Y2Cu4GaGe3 (yttrium copper gallium germanide) (P-4m2), (1 1 4) facet by ML-RPBE → OH adsorption energy (RPBE) -1.0 eV
K4Rb6Na5Sc5Sb10 (Ibam), (0 1 0) facet by ML-BEEF-vdW, on RPBE's structures → ΔE_ads of S* (DFT, BEEF-vdW) -1.1 eV
ZrAlGa (P-62m), (11-21) surface by an ML model of the study of adsorption in HSE06 (starting from r2SCAN's structures) → E_ads(H) from HSE06 -0.8 eV
Zr-Rh-Au compound ZrRh3Au2 (R3m), (11-20) facet by ML-RPBE → OH adsorption energy (RPBE) -0.7 eV